Estimates for ideal, clean interfaces

{"compound": "MoS2(0001) (R3m) grown on K2MgH4(001) (I4/mmm)", "method": "ML-r2SCAN+rVV10", "separation work [J m⁻²]": 0.28}
{"compound": "NdZn(111) (Pm-3m) grown on Cu(100) (Fm-3m)", "method": "ML-r2SCAN+rVV10", "separation work [J m⁻²]": 2.65}
{"compound": "Ni2Ge(001) (Pnma) grown on TaS2(0001) (P63/mmc)", "method": "ML-r2SCAN+rVV10", "separation work [J m⁻²]": 1.85}
{"compound": "P63/mmc Ti2AlC(0001) on C2/m BaBiO3(001)", "method": "ML-r2SCAN+rVV10", "remark": "this method failed a lab check: work of separation", "separation work [J m⁻²]": 5.1}
{"compound": "P63/mmc Sr(10-10) on P-31m InSiTe3(0001)", "method": "ML-r2SCAN+rVV10", "remark": "this method failed a lab check: work of separation", "separation work [J m⁻²]": 1.41}
{"compound": "Sr(001)/TiO2-terminated cubic perovskite-type SrTiO3(001)", "method": "ML-r2SCAN+rVV10", "remark": "this method failed a lab check: a work of adhesion's change between two substrates", "ideal work of separation (W_sep) [J m⁻²]": 1.94}
{"compound": "V3Si(110) (Pm-3n) grown on Pt2Ge(10-10) (P-62m)", "method": "ML-r2SCAN+rVV10", "separation work [J m⁻²]": 5.2}
{"compound": "Pt(100) (Fm-3m) grown on NiSi(011) (Pnma)", "method": "ML-r2SCAN+rVV10", "separation work [J m⁻²]": 4.52}
{"compound": "InF3(11-20) (R-3c) grown on BaH2(001) (Pnma)", "method": "ML-r2SCAN+rVV10", "separation work [J m⁻²]": 1.12}
{"compound": "W2C(010) (Pbcn) grown on ZrO2(110) (Fm-3m)", "method": "ML-r2SCAN+rVV10", "remark": "this method failed a lab check: work of separation", "separation work [J m⁻²]": 2.66}
{"compound": "ThTe(110) (Pm-3m) grown on NaMgAs(101) (P4/nmm)", "method": "ML-r2SCAN+rVV10", "remark": "this method failed a lab check: work of separation", "separation work [J m⁻²]": 0.84}
{"compound": "Co(0001)/ilmenite-type MgTiO3(10−14)", "method": "ML-r2SCAN+rVV10", "remark": "this method failed a lab check: a work of adhesion's change between two substrates", "ideal work of separation (W_sep) [J m⁻²]": 1.21}
{"compound": "BaO(100) (Fm-3m) grown on CaSnO3(10-14) (R-3)", "method": "ML-r2SCAN+rVV10", "separation work [J m⁻²]": 0.75}
{"compound": "Hf5Te4(110) (I4/m) grown on MnIr(110) (P4/mmm)", "method": "ML-r2SCAN+rVV10", "separation work [J m⁻²]": 2.45}
{"compound": "Fm-3m ZrC(100) on P6222 TaGe2(10-10)", "method": "ML-r2SCAN+rVV10", "separation work [J m⁻²]": 2.55}
{"compound": "FeSi(110) (P213) grown on MgI2(01-11) (P-3m1)", "method": "ML-r2SCAN+rVV10", "separation work [J m⁻²]": 0.45}
{"compound": "Ir(110) (Fm-3m) grown on NbTe4(100) (P4/mcc)", "method": "ML-r2SCAN+rVV10", "separation work [J m⁻²]": 2.13}
{"compound": "CuAu(101)/rhenium diboride-type ReB2(10−10)", "method": "ML-r2SCAN+rVV10", "remark": "this method has passed no lab check, and failed one on pairs that react", "ideal work of separation (W_sep) [J m⁻²]": 3.34}
{"compound": "P4/nmm PaAs2(001) on R3m NiS(10-11)", "method": "ML-r2SCAN+rVV10", "separation work [J m⁻²]": 1.52}
{"compound": "Co(111) (Fm-3m) grown on Rh(110) (Fm-3m)", "method": "ML-r2SCAN+rVV10", "separation work [J m⁻²]": 4.1}
{"compound": "NbSi2(0001) (P6222) grown on CoGe(110) (C2/m)", "method": "ML-r2SCAN+rVV10", "separation work [J m⁻²]": 3.93}
{"compound": "Ta(110) (Im-3m) grown on CoPt(001) (P4/mmm)", "method": "ML-r2SCAN+rVV10", "separation work [J m⁻²]": 5.96}
{"compound": "LuIr2(110) (Fd-3m) grown on V2GaC(10-10) (P63/mmc)", "method": "ML-r2SCAN+rVV10", "separation work [J m⁻²]": 2.91}
{"compound": "Cr3Si(110) (Pm-3n) grown on RbI(110) (Fm-3m)", "method": "ML-r2SCAN+rVV10", "remark": "this method failed a lab check: work of separation", "separation work [J m⁻²]": 0.58}